Calculated results with some random noise added

approximate HSE06 predicts that Nb substituting for Hf immediately neighbouring one La atom in place of a host Hf atom in monoclinic HfO2 has a +1/0 level relative to the VBM of 0.42 eV.